Crystal; Symmetry; System; Theory; Remark; Transition level above valence band (+1/0) [eV]
Sr3Tb2O6; I4/mmm; N on O's site; ML-r2SCAN with HSE06 band edges; "further charges may be stable; 4f levels left out"; 1.35
CdMg2Se3; #9; thulium dopant on a cadmium site; ML-HSE06 hybrid DFT; "further charges may be stable; 4f levels left out"; 2.87
niobium(V) oxide; #15; fluorine dopant on an oxygen site; ML-r2SCAN with HSE06 band edges; further charges may be stable; 3.62
Mg3AsN; I4/mcm; interstitial N; ML-DD-RSH-CAM; further charges may be stable; 0.79
N2SiSr; #14; neptunium dopant on a strontium site; ML-r2SCAN with HSE06 band edges; further charges may be stable; 2.20
BiHO6Se2; #9; oxygen vacancy; ML-r2SCAN+rVV10 with HSE06 band edges; further charges may be stable; 2.00
GeO2; P42/mnm; interstitial Li; ML-HSE06 hybrid DFT; further charges may be stable; 3.79
Rb2PdF6; Fm-3m; Sb on F's site; ML-HSE06 hybrid DFT; further charges may be stable; 2.54
O11Se2V2; #15; nitrogen dopant on an oxygen site; ML-r2SCAN with HSE06 band edges; further charges may be stable; 1.75
BeF4LuO4PZn; #119; fluorine vacancy; ML-DD-RSH-CAM; further charges may be stable; 7.71
zinc silicate; #62; bromine dopant on an oxygen site; ML-r2SCAN with HSE06 band edges; further charges may be stable; 4.49
stannite CuGaS4Zn2; -; silicon dopant on a gallium site; ML-HSE06 hybrid DFT; further charges may be stable; 2.54
CCs2O6Rb2Ti; #9; oxygen vacancy; ML-HSE06 hybrid DFT; further charges may be stable; 3.19
CdO5Zn4; #119; iodine dopant on an oxygen site; ML-HSE06 hybrid DFT; further charges may be stable; 1.86
AgBaFTe; #129; ytterbium dopant on a silver site; ML-DD-RSH-CAM; further charges may be stable; 2.63
BRbSe3; #14; phosphorus dopant on a selenium site; ML-HSE06 hybrid DFT; further charges may be stable; 0.61
Ba2N4NaRe; #11; native nitrogen interstitial; ML-HSE06 hybrid DFT; further charges may be stable; 1.28
As2Ba2Mg; #72; barium on the arsenic site; ML-DD-RSH-CAM; further charges may be stable; 1.22
indium vanadate; #88; native oxygen interstitial; ML-HSE06 hybrid DFT; further charges may be stable; 1.25
garnet-type Ca3O12Te2Zn3; -; nitrogen dopant on an oxygen site; ML-r2SCAN with HSE06 band edges; further charges may be stable; 1.38
Pd3P2S8; P-3m1; Cr on Pd's site; ML-r2SCAN+rVV10 with HSE06 band edges; further charges may be stable; 1.03
KSrF3; Pnma; interstitial Sr; ML-r2SCAN with HSE06 band edges; further charges may be stable; 7.84
MgS14Sb2Te2W6; #166; native magnesium interstitial; ML-HSE06 hybrid DFT; further charges may be stable; 1.14
Sr2SnO4; Cmce; Cr on Sn's site; ML-HSE06 hybrid DFT; further charges may be stable; 1.10